ML-r2SCAN+rVV10 predicts that triclinic B4Si3O12 (P-1) has a ΔEf of -2.74 eV/atom.
ML-DFT (r2SCAN) gives tetragonal WMnAl (I4mm) a ΔEf of -0.01 eV/atom.
ML-DFT (r2SCAN) gives orthorhombic CaB3C2N (Amm2) a ΔEf of -0.66 eV/atom.
ML-DFT (r2SCAN) predicts that hexagonal Ni18Ge2SbPt3 (P6/mmm) has a ΔEf of -0.07 eV/atom.
ML-r2SCAN+U+rVV10 predicts that monoclinic Mn4NbNi7H12O12 (P2_1/c) has a ΔEf of -1.14 eV/atom.
ML-r2SCAN+rVV10 predicts that MnPb3S8 (P4/m) has a ΔEf of -0.36 eV/atom.
ML-r2SCAN+rVV10 gives monoclinic B9Br14P4O3 (Pc) a ΔEf of -0.77 eV/atom.
ML-DFT (r2SCAN) gives tetragonal MgZrIrPt (I4/mmm) a ΔEf of -0.92 eV/atom.